The numbers that follow are not calculations or measurements: all are machine-learned estimates of what the specified method would give. Some random noise has been added.

The predicted film-substrate work of separation (including relaxation, with the impurity remaining on the surface where it is more stable) for an interface holding Al at 0.16 monolayer coverage between Ru(0001) and C-ended ζ-Fe2N-type W2C(110) (remark: not checked against measurements), using ML-r2SCAN, is about 3.3 J/m².
This section concerns the Al/Si(110) interface with one B atom in place of a host Si atom (remark: an idealized interface), whose segregation energy (final minus initial energy as the dopant leaves the semiconductor interior for the best interface site) in ML-r2SCAN is about -0.81 eV.
Estimated segregation energy (dopant energy at the best interface site minus that inside the semiconductor) for substitutional P on the Si site at the buried interface of CoSi (FeSi type)-covered SiGe(110) (remark: an idealized interface) (ML-r2SCAN): -1.15 eV.
Here the neutral-state binding energy for Si (Fd-3m) with one Nb atom in an interstitial position sitting right next to the B interstitial is given by ML-HSE06 as about 1.7 eV.
If you need the interfacial segregation energy (energy at the preferred interface site, taking the semiconductor interior as zero) for Mg at a site normally held by Si at the buried interface of amorphous Ta0.8Zr0.2O2.4-covered SiGe3(001) (remark: an idealized interface; a learned potential made the glass), ML-r2SCAN gives -1.2 eV.
Turning to the H-on-Sb substitution paired with an interstitial Sc atom at nearest-neighbour distance in GaSb, the ML-HSE06 neutral binding energy (referenced to the two isolated neutral defects, positive if pairing is favoured) amounts to 1.9 eV.
The entry for the Co interstitial at the SiGe(001) face beneath a layer of YSi (remark: an idealized interface) records the ML-r2SCAN segregation energy (energy change on moving the dopant from inside the semiconductor to its most stable interface site) as -2.6 eV.
ML-HSE06 predicts the binding energy (neutral pair relative to its separate neutral parts, positive if bound) for the S_i defect next to a single Mg atom replacing La in rhombohedral LaAlO3 to be 2.65 eV.
Method: ML-r2SCAN; property: dopant segregation energy (positive if the dopant prefers the semiconductor interior to every interface site); structure: substitutional Sn located at the Si(001)/amorphous HfTiO4 boundary (remark: an idealized interface; a learned potential made the glass); value: about -0.4 eV.
Within the ML-r2SCAN approximation, the segregation energy per dopant atom for the alpha-FeSi2/Si(001) heterointerface hosting the Ag interstitial (remark: an idealized interface) takes the value -2.3 eV.
